crystal; symmetry; functional; result
SnAgAlSe3; P21/m; ML-r2SCAN+rVV10 shifted to the HSE06 gap; RI at 589 nm 3.92
SrPbTeO6; P312; ML-r²SCAN; DOS effective mass m*_DOS (holes) 13.4 mₑ
ZnAlPSe; R3m; ML-r²SCAN; index of refraction (n) 2.62
MgAl2Se4; I-42m; ML-r2SCAN+rVV10; c_v at 298 K 0.400 J/g·K
MgZn3Ga8O16; I-42m; ML-r2SCAN+rVV10; vibrational Helmholtz energy A_vib at 600 K -30 meV atom⁻¹
BiInSe3; Cmc21; ML-r2SCAN+rVV10 and r2SCAN; frequency of the most intense IR-active phonon 108 cm-1
BaSe3; P-421m; ML-r²SCAN; net spin moment 0.000 Bohr magnetons per atom
LiTlHCrO3; C2; ML-r2SCAN+rVV10; largest phonon DOS gap 1669 cm-1